# Values estimated by a neural network for possibly hypothetical materials (not simulated directly)

ML-r2SCAN meta-GGA run on BiCs20As3S16H8 (space group Amm2) finished: electronic permittivity by r2SCAN = 3.22
ML-r2SCAN meta-GGA run on CuSmK2C2N10 (space group P1) finished: electronic permittivity by r2SCAN = 3.57
ML-r2SCAN meta-GGA run on AlCsSeO (space group P21/c) finished: electronic permittivity by r2SCAN = 3.26
ML-r2SCAN meta-GGA run on NbScEuBa2B3O12 (space group P1) finished: electronic permittivity = 3.83